# Approximate values from a learned model (not first-principles results)

MgBeF₄ (P2₁/c, no. 14)
functional: ML-r2SCAN+SOC
r2SCAN gap with the coupling: 8.29 eV

V₆Fe₅Sc (Amm2, no. 38)
functional: ML-r2SCAN
rms Fermi velocity: 2.45 ×10⁵ m/s

Fm-3m Pt(111)/Fm-3m ScSe(100) junction
functional: ML-r2SCAN+rVV10
contact potential: 2.82 eV

Ga₂SnSe₄(201) surface (C2/m, no. 12), from the bulk band edges
functional: ML-HSE06
electron affinity: 4.20 eV

NaCoGaF₆ (P-31c, no. 163), for T = 300 K
functional: ML-r2SCAN
median free path (heat carriers): 16.3 nm

calcium nitride chloride (R-3m, no. 166)
functional: ML-r2SCAN
hole mass (in the ab plane): 6.1 m_e

LaI3O9 (I4/m)
functional: ML-r2SCAN shifted to the HSE06 gap
refractive index at 589 nm: 2.02

Na2Y2Ti7V2N10 (Cc)
functional: ML-r2SCAN
resistivity times mean free path: 34.8 ×10⁻¹⁶ Ω m²

La₄RuIr (C2/c, no. 15)
functional: ML-r2SCAN
states at the Fermi level: 0.78 per eV per atom

SrCuTeF (P4/nmm), interstitial H
functional: ML-r2SCAN with HSE06 band edges
remark: further charges may be stable
transition level below conduction band (+1/0): 1.94 eV

P3₁21 AlAsO₄(10-12) with a Fm-3m ZrB₁₂(110) overlayer, lattice match 2
functional: ML-r2SCAN+rVV10 with HSE06 band edges
remark: this method failed a lab check
hole barrier: 5.01 eV

Sr₃LaHfFeCo (P-3m1, no. 164)
functional: ML-r2SCAN
interband ε2 (1 eV): 27.0